Compound; Symmetry; Method; Remark; Result
GaN/amorphous Ti0.9Ta0.1O2.05 interface; -; ML-r2SCAN with hybrid band edges; "a learned potential made the glass; this method failed a lab check"; conduction band discontinuity (barrier for electrons) 0.66 eV
As2 Ba1 Mn1 Ni1; I-4m2; ML-PBEsol; -; electron-phonon resistivity at 300 K 68 μΩ-cm